Surrogate-model predictions

Q: What does surrogate HSE give for an As-for-Zr substitution neighboring a C-for-O substitution in baddeleyite (ZrO<sub>2</sub>) (remark: shallow levels aren't counted)?
A: The (7+/5+) transition level above the valence band is 1.41 eV.

Task: estimate the ML-estimated HSE result for a Ga interstitial neighboring a Ga interstitial in wurtzite GaN (remark: shallow levels aren't counted).
Answer: (5+/4+) transition level above the valence band 0.84 eV

Q: What does ML-estimated HSE give for vacancy-mediated Ta diffusion on the Si sublattice in cubic Si in #227 (diamond-cubic, q = 0)?
A: The migration barrier is 2.23 eV.

Q: What does estimated HSE give for Sb on Si's site next to Te on O's site in alpha-quartz SiO2 in P3221?
A: The complex binding energy for neutral pair from neutral constituents (positive = bound) is 1.29 eV.

Task: estimate the ML-predicted HSE result for a Mg-for-Si substitution neighboring a vanadium interstitial in 4H-SiC.
Answer: complex binding energy for Mg<sub>Si</sub> (q = -1) + vanadium<sub>i</sub> (q = +2) ⇌ (Mg<sub>Si</sub>-vanadium<sub>i</sub>) (q = +1) (positive = bound) 3.02 eV

Task: estimate the surrogate r²SCAN result for diffusion of interstitial Ru in monoclinic Al<sub>2</sub>O<sub>3</sub> in #12 (θ-phase, q = +2).
Answer: migration barrier 1.4 eV

Task: estimate the surrogate r²SCAN result for diffusion of interstitial Ni in orthorhombic HfO<sub>2</sub> in #29 (polar orthorhombic, q = +1).
Answer: migration barrier 1.66 eV

Q: What does surrogate HSE give for a Te-for-O substitution neighboring a Cr interstitial in rutile SnO<sub>2</sub> in #136?
A: The complex binding energy for Te<sub>O</sub> (q = 0) + Cr<sub>i</sub> (q = 0) ⇌ (Te<sub>O</sub>-Cr<sub>i</sub>) (q = 0) (positive = bound) is 0.46 eV.

Task: estimate the ML-predicted HSE result for a Se-for-As substitution neighboring a W-for-Ga substitution in cubic GaAs.
Answer: complex binding energy for neutral pair from neutral constituents (positive = bound) 0.8 eV

Q: What does ML-HSE give for a Na-for-Ti substitution neighboring a W-for-Ti substitution in rutile TiO<sub>2</sub> in #136 (remark: shallow levels aren't counted)?
A: The (2-/3-) triple acceptor level below the conduction band is 0.04 eV.

Task: estimate the ML-predicted HSE result for Li on Ga's site next to interstitial O in β-Ga2O3 in C2/m.
Answer: complex binding energy for neutral pair from neutral constituents (positive = bound) 2.1 eV

Task: estimate the ML-HSE result for B on N's site next to interstitial Na in h-BN in P63/mmc (remark: shallow levels aren't counted).
Answer: (+/0) donor level above the valence band 1.98 eV

Task: estimate the estimated HSE result for a Mg-for-Al substitution neighboring an O interstitial in 2H-AlN (remark: shallow levels aren't counted).
Answer: (-/3-) transition level below the conduction band 1.91 eV

Task: estimate the ML-HSE result for Sn on Ge's site next to interstitial Cr in diamond-cubic Ge in Fd-3m (remark: shallow levels aren't counted).
Answer: (2+/+) double donor level above the valence band 0.09 eV